compound	symmetry	functional	remark	result
MnMo2TaC2(0 1 0)	Pc	ML-r²SCAN	-	adsorption energy of HCOO calculated with the r²SCAN functional -2.94 eV
TiVO4	P2/c	ML-r2SCAN+U	-	electron effective mass 2.40 m₀
amorphous Sn66Hf25Ge9 oxide	-	ML-r²SCAN	a learned potential made the glass	εs 15.0
ZnAu2Pt9	P4/mmm	ML-r²SCAN	-	plasma frequency ωp 5.60 eV